# Predictions of a model fitted to DFT (not first-principles results)

At the ML-r²SCAN with HSE06 band edges level, a Ge substitutional on P in CdP2 (P43212, #96) (in the growth limit that most favours this defect) (remark: further charges may be stable) shows a midgap formation energy of 0.8 eV.

At the ML model of the study of a defect (r²SCAN+rVV10, against HSE06's band edges) level, a Br interstitial defect in Si2Se (Cmcm, #63) (remark: further charges may be stable) shows a ΔE_f of the defect at midgap under optimal growth conditions for its formation of 2.6 eV.

According to an ML model of the study of a defect (r²SCAN, against HSE06's band edges), a C substitutional on P in ordered Cd0.5Zn0.5As0.5P0.5 (P212121, #19) (remark: further charges may be stable) has a ΔE_f of the defect at midgap under optimal growth conditions for its formation of 2.5 eV.

According to an ML model of the study of a defect (r²SCAN, against HSE06's band edges), an In substitutional on Cd in ZnCd2S3 (Imm2, #44) (remark: further charges may be stable) has a ΔE_f of the defect at midgap under optimal growth conditions for its formation of -0.5 eV.

According to an ML model of the study of a defect (r²SCAN, against HSE06's band edges), interstitial Ga in CdS (F-43m) (remark: further charges may be stable) has a ΔE_f of the defect at midgap under optimal growth conditions for its formation of 1.0 eV.

At the ML-r²SCAN with HSE06 band edges level, Li on Mg's site in CaMg(AsO4)F (C2/c) (in the growth that favours it most) (remark: further charges may be stable) shows a midgap formation energy of 0.5 eV.

At the ML-r²SCAN+rVV10 with HSE06 band edges level, a Zn vacancy in Y2Zn3Se6 (R3, #146) (in the growth limit that most favours this defect) (remark: further charges may be stable) shows a midgap formation energy of 0.5 eV.

At the ML-r²SCAN+rVV10 with HSE06 band edges level, P on S's site in Ba6MgBi2Se3S7 (P-1) (in the growth that favours it most) (remark: further charges may be stable) shows a midgap formation energy of 1.6 eV.

At the ML-r²SCAN with HSE06 band edges level, a N substitutional on Se in Cu2BiLaO2Se2 (P4mm, #99) (in the growth limit that most favours this defect) (remark: further charges may be stable) shows a midgap formation energy of 3.4 eV.

According to ML-r²SCAN with HSE06 band edges, a Dy substitutional on Cd in Mn3CdTe4 (P-43m, #215) (in the growth limit that most favours this defect) (remark: further charges may be stable) has a midgap formation energy of 1.4 eV.

At the ML-r²SCAN with HSE06 band edges level, As on Sb's site in NbRuSb (F-43m) (in the growth that favours it most) (remark: further charges may be stable) shows a midgap formation energy of 0.2 eV.

According to ML-r²SCAN with HSE06 band edges, In vacancy in Ag2InSiTeS3 (Cm) (in the growth that favours it most) (remark: further charges may be stable) has a midgap formation energy of 1.3 eV.

At the ML-r²SCAN+rVV10 with HSE06 band edges level, a Ge interstitial in GeSe (Pnma, #62) (in the growth limit that most favours this defect) (remark: further charges may be stable) shows a midgap formation energy of 2.3 eV.

According to ML-r²SCAN+rVV10 with HSE06 band edges, a Cd vacancy in ordered CdTe0.75Se0.25 (Pmm2, #25) (in the growth limit that most favours this defect) (remark: further charges may be stable) has a midgap formation energy of 1.3 eV.

At the ML-r²SCAN+rVV10 with HSE06 band edges level, a S substitutional on Se in Rb2Se2 (P-62m, #189) (in the growth limit that most favours this defect) (remark: further charges may be stable) shows a midgap formation energy of 0.1 eV.

At the ML model of the study of a defect (r²SCAN, against HSE06's band edges) level, a Zn substitutional on Ga in Ga6Sr5O14 (P21/c, #14) (remark: further charges may be stable) shows a ΔE_f of the defect at midgap under optimal growth conditions for its formation of 0.6 eV.